Estimates from a network trained on simulations for possibly hypothetical materials:

ML-r2SCAN with HSE06 band edges gives YPd3 on AlN(000-1) (remark: this method failed a lab check) a Schottky barrier to the conduction band of 2.64 eV.